hexagonal ordered AlSe0.25S0.75 (P6_3/mmc, hexagonal) by ML-r2SCAN meta-GGA => optical dielectric constant calculated with r2SCAN 5.40
K3Np2PuS6 (C2/m) by ML-r2SCAN meta-GGA => optical dielectric constant calculated with r2SCAN 5.87